Machine-learning estimates for possibly hypothetical materials (not calculations):

Q: What does ML-r2SCAN give for Pt₃FeSi (P6/mmm, hexagonal)?
A: The ΔE_f is -0.46 eV per atom.

Q: What does ML-HSE06+SOC give for the interface of Zn₀.₁₂₅Mg₀.₈₇₅S₀.₇₅Te₀.₂₅ with InP on a (001) InP substrate (remark: this method failed a lab check)?
A: The barrier height for electrons going from Zn₀.₁₂₅Mg₀.₈₇₅S₀.₇₅Te₀.₂₅ to InP is -0.84 eV.

Task: estimate the ML-r2SCAN result for InPd₆La (101) (P4/mmm, tetragonal).
Answer: work function 3.97 eV

Q: What does ML-r2SCAN+rVV10 with HSE06 band edges give for Fm-3m Al(111) on I-42d CuGaSe2(103) (remark: this method failed a lab check)?
A: The n-type barrier height is 0.54 eV.